Approximate values from a learned model.

ML-r2SCAN+U run on Ca₂SrCo₂TiO₈ in P4/mmm finished: estimated Eg^dir = 0.91 eV
ML-r2SCAN+rVV10 run on NbOBr₃ in Cm finished: estimated Eg^dir = 2.22 eV
ML-HSE run on NaAgGeCl6 in P-31c finished: estimated Eg^dir = 2.86 eV
ML-HSE run on ScTaO₄ in P2/c finished: estimated Eg^dir = 6.00 eV
ML-r2SCAN+rVV10 run on HBr in Cmc2₁ finished: estimated Eg^dir = 5.31 eV
ML-r2SCAN+rVV10 run on Sr₅Ge₂N₆ in Amm2 finished: estimated Eg^dir = 1.78 eV
ML-r²SCAN run on K4Hf2BiSbO10 in C2/c finished: estimated Eg^dir = 3.42 eV
ML-HSE06+D3 run on CuAlP₂S₆ in P3̄1c finished: estimated Eg^dir = 3.07 eV